Estimated by a model fitted to DFT

La on Ga's site next to interstitial Li in zinc-blende GaAs (F-43m) was studied in estimated HSE06, where its binding energy associated with La_Ga(0) + Li_i(+1) → La_Ga–Li_i(+1) equals 0.16 eV.